These notes report only estimates from a machine-learned model of what the named methods would give, not calculations or measurements. Some random noise has been added.

The ML-estimated HSE06 prediction for the binding energy (positive if they attract) (between neutral defects) of lithium on a lattice site neighboring selenium on a lattice site in diamond-cubic germanium (Fd-3m, No. 227) is 2.46 eV.
The entry for the defect in diamond-cubic Ge made by adding one Ta atom in an interstitial position to a vacancy whose nearest neighbours include one Ga records the ML-estimated HSE06 capture energy (drop in energy on adding one neutral interstitial to the neutral cluster) as 3.1 eV.
Here the interstitial trapping energy for diamond cubic elemental silicon containing the Hf interstitial attached to a vacancy with two Bi on neighbouring lattice sites (remark: all defects neutral) is given by ML-estimated HSE06 as about 2.1 eV.
The binding energy (positive if they attract) (between neutral defects) obtained with ML-estimated HSE06 for the complex formed by a Mn interstitial and a vacancy (Mnᵢ–V_Si) in diamond cubic silicon (Fd3̄m, #227) is 3.0 eV.
The ML-estimated HSE06 E_b (isolated defects minus complex) for neutral pair from neutral constituents for the Li_Ge–Cr_Ge complex in zinc blende Si0.5Ge0.5 (No. 216, ordered alloy structure) is about 0.39 eV.
In this work, the incremental interstitial binding energy for the SeV complex in diamond-cubic Ge (Fd-3m) after capturing the Cl_i defect (remark: all defects neutral) at the ML-estimated HSE06 level is 2.5 eV.
We consider the (Mg_Si–B_i) defect complex in zinc-blende SiGe (ordered alloy phase), for which the ML-estimated HSE06 pair binding energy (neutral defects, isolated defects minus complex) is 2.17 eV.
